According to ML-r2SCAN meta-GGA, monoclinic K$_3$Na$_9$(FeO$_3$)$_4$ (space group Cm) has a shear modulus μ of 27 GPa.

At the ML model of a learned potential level, Ge$_{16}$Ga$_5$Si$_{10}$Te$_{62}$Se$_7$ glass shows a ρ of 4.9 g/cm³.

At the ML-r2SCAN meta-GGA level, monoclinic KHfPS$_5$(30$\bar{1}$) surface (space group P2$_1$/m) shows an ionization potential of 5.6 eV.

At the ML model of the study of adsorption in HSE06+D4 (starting from r²SCAN+rVV10's structures) level, triclinic Cr$_3$Rh$_3$S$_8$(10$\bar{1}$) surface (space group P$\bar{1}$) shows an O* adsorption energy ΔE$_{ads}$ (hybrid DFT, HSE06+D4) of 0.9 eV.

At the ML-r²SCAN+rVV10 level, C15H17ClO (space group P21) shows an E$_{form}$ of -0.1 eV/atom.

According to ML-HSE06 hybrid DFT, Hf4CuC2 (space group Cmcm) has an estimated electronic band gap of 0.0 eV.

At the ML-r2SCAN meta-GGA level, a Zn$_3$W gate electrode on amorphous HfSiO$_4$ (remark: a learned potential made the glass) shows an unrelaxed work of adhesion of 0.6 J/m2.

At the ML-r²SCAN+rVV10 with HSE06 band edges level, Al on Sn's site in Sn2SeS (space group Pmc21) (in the growth that favours it most) (remark: further charges may be stable) shows a defect formation enthalpy with the Fermi energy at midgap of 1.5 eV.

At the ML-r2SCAN meta-GGA level, trigonal Ba$_{16}$Nb$_{16}$PN$_7$O$_{40}$ (space group P$\bar{3}$) shows a bulk modulus K of 144 GPa.

At the ML-r²SCAN+rVV10 level, a Cr(110)/scheelite-structured HfGeO$_4$(001) stack (remark: this method failed a lab check) shows an interface separation energy of 2.3 J/m2.

At the ML-DD-RSH-CAM level, an Al-on-Be substitution (AlBe) in tetragonal MgBeTe$_2$ (space group I$\bar{4}$2d) (remark: further charges may be stable) shows a (0/1+) defect level above the top of the valence band of 2.9 eV.

According to ML-r²SCAN+rVV10, monoclinic V$_2$H$_{26}$C$_{22}$Cl$_6$O$_3$ (space group Pm) has a m$_e$* of 20 mₑ.